# Output of a DFT surrogate for materials that may not exist

crystal & symmetry & case & method & remark & result \\
\hline
GaPd₆V & P4/mmm & (113) surface & ML-DFT (r2SCAN) & - & work function 4.69 eV \\
Mg₂S₄TeZn₃ & C2/m & - & ML-r2SCAN+rVV10 & - & predicted band gap 1.64 eV \\
Tl on a 3C-SiC (110) substrate & - & - & ML-r2SCAN with HSE06 band edges & this method failed a lab check & electron barrier 0.64 eV \\
Cu host with Tl solute at T = 500 K & - & - & ML-DFT (r2SCAN) & - & free energy of segregation to grain boundaries -0.75 eV \\
Hf₄RhRu₃ & Pmmm & - & ML-DFT-PBEsol & - & bulk modulus 212 GPa \\
Ag₂BeGeSe₄ & I-42m & (102) surface & ML-DFT (r2SCAN) & - & work function 5.55 eV \\
a-Si₀.₉P₀.₁O₂.₀₅/WSe₂ monolayer & - & - & ML-r2SCAN with hybrid band edges & a learned potential made the glass; this method failed a lab check & electron barrier 2.27 eV \\
TiGa₃ (001) (I4/mmm) on a Cu (111) (Fm-3m) substrate & - & - & ML-r2SCAN+rVV10 & this method failed a lab check & work of separation 3.17 J/m² \\
copper titanate & Pnma & (100) surface, from the bulk band edges & ML-hybrid DFT (HSE06) & - & ionization potential 7.50 eV \\
Cd/a-HfO₂ interface & - & - & ML-DFT (r2SCAN) & a learned potential made the glass; this method failed a lab check & effective work function 3.83 eV \\
YAlO₃ (010)/Al (001) interface & - & - & ML-r2SCAN+rVV10 with HSE06 band edges & - & electron barrier 3.20 eV \\
Ga₇Mg₂ & C2/m & (130) surface & ML-DFT-PBEsol & - & work function 4.06 eV \\